{"formula": "bcc niobium", "case": "dilute Si dopant", "xc": "ML-DFT-r2SCAN", "enthalpy of solution from the pure element [eV]": -1.1}
{"formula": "AgHfCl5", "sg": "Immm", "case": "(010) surface, from the bulk band edges", "xc": "ML-DFT-r2SCAN", "ionization potential [eV]": 7.0}
{"formula": "AuAgZr", "sg": "#44", "xc": "ML-DFT-r2SCAN", "intrinsic resistivity at 300 K [uOhm cm]": 24}
{"formula": "Ba2CaSbP", "sg": "#156", "xc": "ML-r2SCAN and r2SCAN+rVV10", "static dielectric constant": 15}
{"formula": "HgZnS (Hg content 56.25%)/Cd0.5Mg0.5S0.9375Te0.0625 interface, pseudomorphic on In0.25Ga0.75As(001)", "xc": "ML-HSE06 + SOC", "remark": "this method failed a lab check", "CBO (Cd0.5Mg0.5S0.9375Te0.0625 − Hg0.5625Zn0.4375S) [eV]": 1.0}
{"formula": "trigonal MgO2H2(0001)/orthorhombic Sb2S3(100)", "xc": "ML-r2SCAN+rVV10", "remark": "this method failed a lab check", "ideal work of separation [J/m2]": 0.2}
{"formula": "W2CsO6", "sg": "#51", "case": "(001) surface plane", "xc": "ML-DFT-r2SCAN", "work function φ [eV]": 3.6}
{"formula": "sodium yttrium orthosilicate (NaYSiO4)", "sg": "#62", "case": "(010) surface plane", "xc": "ML-DFT-r2SCAN", "ionization potential [eV]": 5.4}
{"formula": "Ca2CuNiW", "sg": "C2/m", "xc": "ML-DFT-r2SCAN", "predicted bandgap energy [eV]": 0.0}
{"formula": "monolayer HfSe2 on Nb2CS2", "xc": "ML-r2SCAN+rVV10", "unrelaxed interfacial cleavage energy [J/m2]": 0.3}
{"formula": "C2H7NO3S", "sg": "#14", "case": "at T = 300 K", "xc": "ML-DFT-r2SCAN", "isotopically pure lattice thermal conductivity [W m-1 K-1]": 1.8}
{"formula": "Ba2V9Cr4Ga4W2", "sg": "C2/m", "xc": "ML-DFT-r2SCAN", "predicted bandgap energy [eV]": 0.0}